Learned estimates of DFT results for possibly hypothetical materials (not first-principles results):

We ran ML-r2SCAN+rVV10 with HSE06 band edges on a Nb(110) [Im-3m]/Pr2O2Se(0001) [P-3m1] Schottky contact (remark: this method failed a lab check; 4f levels left out) and found that its n-type Schottky barrier height is 0.67 eV.